Estimates, from a fitted model

compound | ML-estimated modulus of rigidity [GPa]
Cr$_{2}$PTaO$_{8}$ is 90
Mn$_{2}$WO$_{4}$ (manganese tungsten oxide) is 47
Mg$_{4}$Sb$_{2}$Se$_{9}$ is 18
Ce$_{0.48}$Nd$_{0.52}$O$_{1.85}$ (cerium neodymium oxide) is 75